Machine-learning estimates, not calculations

Calculations on an Al_Si-C_i pair in β-Si3N4 with estimated HSE (remark: shallow levels aren't counted) yield a transition level above valence band (+1/0) of 1.68 eV. With ML-predicted HSE, we obtain for N on C's site next to interstitial Mn in 4H-SiC in P63mc a binding energy (positive if they attract) (N_C(+1) + Mn_i(-1) → N_C–Mn_i(0)) of 1.01 eV. Calculations on interstitial Be next to interstitial Mn in diamond cubic Si in Fd-3m with ML-estimated HSE yield a binding energy (positive if they attract) (between neutral defects) of 0.99 eV. With ML-estimated HSE, we obtain for a C_Hf-Re_Hf pair in monoclinic HfO2 in #14 a binding energy (positive if they attract) (C_Hf(-1) + Re_Hf(0) → C_Hf–Re_Hf(-1)) of 1.03 eV.